Machine-learning estimates, not calculations

Ti₃AlN(110)/LiRhO₂(101̄4) junction; ML-r2SCAN+rVV10 (remark: this method failed a lab check: work of separation); ideal work of separation (W_sep): 4.7 J/m²
Fm-3m Cu(110) on F-43m NbFeSb(110); ML-r2SCAN+rVV10 (remark: this method failed a lab check: work of separation); ideal work of separation (W_sep): 3.1 J/m²